Learned estimates of DFT results for materials that may not exist

Calculations on K₅La₅Ti₁₀Se₁₂O₁₈ (P1) with ML-r2SCAN+rVV10 yield a shear modulus of elasticity of 26.9 GPa.